# A fitted model's guesses for real and hypothetical materials

## GaN(0001) contacted by α-FeSi2
ML-r²SCAN with HSE06 band edges results
remark: this method failed a lab check
electron barrier: 0.74 eV

## Ge(111) contacted by Ta2Co
ML-r²SCAN with HSE06 band edges results
remark: this method failed a lab check
electron barrier: 0.59 eV

## Ge(001) contacted by YCu5
ML-r²SCAN with HSE06 band edges results
remark: this method failed a lab check
electron barrier: 0.31 eV

## AlN(000-1) contacted by YSn3
ML-r²SCAN with HSE06 band edges results
remark: this method failed a lab check
electron barrier: 2.27 eV

## Si(111) contacted by TaPt3, with N segregation
ML-r²SCAN with HSE06 band edges results
remark: this method failed a lab check
electron barrier: 0.69 eV

## Ge(001) contacted by ZrOs
ML-r²SCAN with HSE06 band edges results
remark: this method failed a lab check
electron barrier: 0.38 eV

## GaN(000-1) contacted by Zr2Ag
ML-r²SCAN with HSE06 band edges results
remark: this method failed a lab check
electron barrier: 0.26 eV

## SiGe(110) contacted by PdSn4
ML-r²SCAN with HSE06 band edges results
remark: this method failed a lab check
electron barrier: 0.84 eV

## InP(110) contacted by Au3Zn
ML-r²SCAN with HSE06 band edges results
remark: this method failed a lab check
electron barrier: 0.49 eV

## Pd5B2 on InAlAs2(001)
ML-r²SCAN with HSE06 band edges results
remark: this method failed a lab check
electron barrier: 0.67 eV

## AlGaN2(0001) contacted by AuPb3
ML-r²SCAN with HSE06 band edges results
remark: this method failed a lab check
electron barrier: 1.46 eV

## TiPt8 on O-terminated diamond(111)
ML-r²SCAN with HSE06 band edges results
remark: this method failed a lab check
electron barrier: 3.72 eV